These calculated values have been blurred a little, so none is exact.

Property: valence band lineup (CdSe measured from SrNiF₆); system: CdSe(10-10) (P6₃mc) on SrNiF₆(10-10) (R-3m); approximate r2SCAN+rVV10 with HSE06 band edges value: about 3.58 eV.
For PtP₂(100) (Pa-3) on ZnAl₂O₄(100) (Fd-3m), the valence band lineup (PtP₂ measured from ZnAl₂O₄) expected from approximate r2SCAN+rVV10 with HSE06 band edges is 2.97 eV.
Property: valence band lineup (HfO₂ measured from Te); system: HfO₂(001) (P4₂/nmc) on Te(10-10) (P3₁21); approximate r2SCAN+rVV10 with HSE06 band edges value: about -3.67 eV.
Note on CuInTe₂(110) (I-42d) on PbO(100) (Pbcm): valence band lineup (CuInTe₂ measured from PbO) with approximate r2SCAN+rVV10 with HSE06 band edges is 0.26 eV.
Approximate r2SCAN+rVV10 with HSE06 band edges predicts the valence band lineup (ZrO₂ measured from Bi₂Se₃) for ZrO₂(101) (P4₂/nmc) on Bi₂Se₃(0001) (R-3m) to be -2.2 eV.
For a system consisting of PdSe₂(001) (Pbca) on Sc₂O₂S(0001) (P6₃/mmc), the approximate r2SCAN+rVV10 with HSE06 band edges valence band lineup (PdSe₂ measured from Sc₂O₂S) is 0.54 eV.
As for CdSe(110) (F-43m) on Gd₃GaO₆(110) (Cmc2₁) (remark: 4f levels left out), the valence band lineup (CdSe measured from Gd₃GaO₆) with approximate r2SCAN+rVV10 with HSE06 band edges comes out at 1.57 eV.
For reference, the approximate r2SCAN+rVV10 with HSE06 band edges valence band lineup (HfO₂ measured from IrF₃) for HfO₂(001) (P4₂/nmc) on IrF₃(10-14) (R-3c) is -2.2 eV.
For reference, the approximate r2SCAN+rVV10 with HSE06 band edges valence band lineup (Nb₂O₅ measured from AlAs) for C2/c Nb2O5(001) on F-43m AlAs(110) is about -2.4 eV.
With approximate r2SCAN+rVV10 with HSE06 band edges, the valence band lineup (Sr₃SiO₅ measured from Cs₂PtCl₆) for Sr₃SiO₅(101) (P4/ncc) on Cs₂PtCl₆(111) (Fm-3m) is 1.2 eV.
Checked the approximate r2SCAN+rVV10 with HSE06 band edges valence band lineup (GaAs measured from RuAl₂) for GaAs(111)B (F-43m) on RuAl₂(001) (Fddd) and got about -1.14 eV.
